A fitted model's guesses for real and hypothetical materials:

Formula; Symmetry; Theory; Light transmittance τv of a 10 nm layer [%]
Al₄Si₃ (aluminum silicide); I4̄2d; ML-r2SCAN; 12.1
intermetallic Y₁₂Al₁₂ZnAu₇; P4̄m2; ML-r2SCAN; 26.2
AsB₄Pd; P4/mcc; ML-r2SCAN; 35.3
SrRh4Sn6; I-42m; ML-r2SCAN; 17.7
intermetallic Ca₄RhAg₃; Pmm2; ML-r2SCAN; 37.3
ordered BaLi₃Sn₀.₅Ge₀.₅; Immm; ML-r2SCAN; 38.1
intermetallic Ni₂AgCu; I4/mmm; ML-r2SCAN; 27.7
Ca₂Rh₆Ge (calcium rhodium germanide); Fm3̄m; ML-r2SCAN; 26.8
C₂O₂Ti₃; R3̄m; ML-r2SCAN; 39.7
intermetallic Ca₂Cu₅Zn₁₂; R3̄m; ML-r2SCAN; 30.4
intermetallic RuGa₅; Immm; ML-r2SCAN; 18.6
NNi₂OPt₄; Cmc2₁; ML-r2SCAN; 25.0
intermetallic Sr₃Cu₆Ga₅; Immm; ML-r2SCAN; 31.9
ZrSrGe; Pnma; ML-r2SCAN; 31.0
intermetallic Y₂Ni₃CuSn₄; P4̄m2; ML-r2SCAN; 34.8
intermetallic Zr₂Ti₄Zn₄Ga; R3̄m; ML-r2SCAN; 21.8
CuNi₄Se₈ (copper nickel selenide); F4̄3m; ML-r2SCAN; 30.5
SiPtZn; Cmmm; ML-r2SCAN; 27.0
intermetallic Rh₅ZnAl₄; P4/mmm; ML-r2SCAN; 28.3
Pd₃In₂S₂ (palladium indium sulfide); R3̄m; ML-r2SCAN; 41.8
intermetallic CrAl₂Ir; P4/mmm; ML-r2SCAN; 25.9
intermetallic La₄YSc; Cmmm; ML-r2SCAN; 22.2
intermetallic YCdSn₂; P4/mmm; ML-r2SCAN; 21.7
Y₆CuSi₂ (yttrium copper silicide); Immm; ML-r2SCAN; 30.5
intermetallic Sc₆MnNi; Fm3̄m; ML-r2SCAN; 31.3
AuNb₂Ge₆ (gold niobium germanide); C2/m; ML-r2SCAN+rVV10; 15.3
intermetallic Ca₃Zn₈Co; R3m; ML-r2SCAN; 19.3
C₅N₃Zr₈; R3̄m; ML-r2SCAN; 57.9
intermetallic Ni₃Cu₂Al₈; Cmmm; ML-r2SCAN; 32.9
Sr₂Ga₂Sb₃ (strontium gallium antimonide); C2/m; ML-r2SCAN; 29.8
intermetallic Sr₅Y₅Pt₂Au₈; P6₃/mmc; ML-r2SCAN; 41.9
Zn2Pd2O7; Fd-3m; ML-r2SCAN; 59.2